# Approximate values from a learned model for real and hypothetical materials

trigonal Zr8Cd2Fe12SiGe6B8 (P3m1) was studied in ML-r2SCAN, where its cohesive energy equals 5.33 eV/atom.

Within ML-r2SCAN, KGaSb3As (Pnma) is found to have a cohesive energy of 2.71 eV/atom.